Neural-network predictions for materials that may not exist (not first-principles results).

TiSn3O8 (Immm), Lu on Sn's site, in the growth that favours it most by ML-r2SCAN with HSE06 band edges (remark: further charges may be stable) => formation energy with Fermi level in mid gap 0.98 eV
hexagonal BN(0001) with an orthorhombic SrBi2Ta2O9(100) overlayer by ML-r2SCAN+rVV10 with HSE06 band edges => valence offset (film less substrate) -1.73 eV
NbNi3P3 (No. 38), (100)-oriented surface by ML-RPBE => adsorption energy of H by RPBE -0.26 eV
amorphous 78.4TiO2·18.6SrO·3.1La2O3 by ML-r2SCAN+rVV10 (remark: a learned potential made the glass) => density 4.21 g/cm³
YSc0.75In0.25O3/Sr0.5Pb0.5ZrO3 grown on LaScO3(001) by an ML model of a dielectric-dependent hybrid + SOC (remark: this method failed a lab check) => hole barrier from the first layer into the second -0.84 eV
BaTiO3 (No. 20), Ta_Ti center, at the allowed chemical potentials that minimize its formation energy by ML-r2SCAN with HSE06 band edges (remark: further charges may be stable) => formation energy with Fermi level in mid gap -1.45 eV
KNiUSe3 (No. 63) by ML-DFT (r2SCAN) (remark: without LO-TO splitting) => highest zone-center phonon frequency 230 cm⁻¹
tetragonal AlInP2(001) [zincblende (100)] with a tetragonal ZrAl3(001) overlayer by ML-r2SCAN+rVV10 (remark: this method failed a lab check) => work of separation 1.82 J/m²
Ge/InGaSb (In content 18.75%) grown on InAs0.8125P0.1875(001) by ML-HSE06 + SOC (remark: this method failed a lab check) => hole barrier from the first layer into the second 0.06 eV
Pnma SrY2O4(001) on R-3 MgTiO3(10-14), fit 3 by ML-r2SCAN+rVV10 with HSE06 band edges => valence offset (film less substrate) 0.96 eV
a-As14Se86 by an ML model of a learned potential => density 4.13 g/cm³
MnAl2 (C2/c), (100) surface by ML-DFT (r2SCAN) => surface energy 1.46 J/m²